ML-r²SCAN gives a neutral vacancy on the Mg sublattice in Au₅MgAs in P4/mmm (Mg-rich growth conditions) a defect formation enthalpy ΔH_f of 1.99 eV.
ML-r²SCAN gives a neutral O vacancy in LuBO2 in R-3m (O-rich) a defect formation enthalpy ΔH_f of 6.73 eV.
ML-r²SCAN predicts that a neutral vacancy on the Na sublattice in Zn₅Na in P6/mmm (Na-rich growth conditions) has a defect formation enthalpy ΔH_f of 1.19 eV.
ML-r²SCAN+U predicts that a neutral vacancy on the O sublattice in Sc₃TlO₆ in Ia3̄ (O-rich growth conditions) has a defect formation enthalpy ΔH_f of 2.94 eV.
ML-r²SCAN predicts that a neutral Nd vacancy in Nd2HgO4 in I4/mmm (Nd-rich) has a defect formation enthalpy ΔH_f of 12.38 eV.
ML-r²SCAN gives a neutral vacancy on the Co sublattice in CoSi₂ (cobalt disilicide) in P6/mmm (Co-rich growth conditions) a defect formation enthalpy ΔH_f of 1.61 eV.
ML-r²SCAN+rVV10 gives a neutral vacancy on the Se sublattice in WTaNa₅Se₈ in P1 (Se-rich growth conditions) a defect formation enthalpy ΔH_f of 2.43 eV.
ML-HSE06 gives a neutral vacancy on the Te sublattice in LiTbTe₂ in I4₁md (Te-rich growth conditions) a defect formation enthalpy ΔH_f of 3.76 eV.
ML-r²SCAN gives a neutral vacancy on the S sublattice in LiPS₃ in C2/m (S-rich growth conditions) a defect formation enthalpy ΔH_f of 0.85 eV.
ML-r²SCAN gives a neutral In vacancy in Ca2InN in Cmcm (In-rich) a defect formation enthalpy ΔH_f of 1.09 eV.
ML-r²SCAN+rVV10 predicts that a neutral vacancy on the As sublattice in Ni₃AlAs₂S₃ in P3 (As-rich growth conditions) has a defect formation enthalpy ΔH_f of 1.66 eV.
ML-r²SCAN gives a neutral vacancy on the Ca sublattice in Ti₄CaBa₃O₁₂ in I4mm (Ca-rich growth conditions) a defect formation enthalpy ΔH_f of 9.17 eV.
ML-r²SCAN+rVV10 gives a neutral vacancy on the Sb sublattice in AgSbS₂ (silver antimony sulfide) in R3̄ (Sb-rich growth conditions) a defect formation enthalpy ΔH_f of 2.13 eV.
ML-r²SCAN gives a neutral vacancy on the Tl sublattice in TlMn₂S in P6₃/mmc (Tl-rich growth conditions) a defect formation enthalpy ΔH_f of 0.72 eV.
ML-r²SCAN predicts that a neutral O vacancy in Sr3GeZrO7 in P21 (O-rich) has a defect formation enthalpy ΔH_f of 4.06 eV.
ML-r²SCAN gives a neutral vacancy on the Si sublattice in AuTi₄SiC₂ in P6̄m2 (Si-rich growth conditions) a defect formation enthalpy ΔH_f of 1.99 eV.